{"formula": "Zn0.4375Mg0.5625Se/In0.125Al0.875Sb on GaSb(001)", "xc": "ML-HSE06 + spin-orbit coupling", "remark": "this method failed a lab check", "CBO (In0.125Al0.875Sb − Zn0.4375Mg0.5625Se) [eV]": 0.55}
{"formula": "ThO2(111) covered by Re(0001)", "xc": "ML-r2SCAN+rVV10 with HSE06 band edges", "φ_Bn [eV]": 2.26}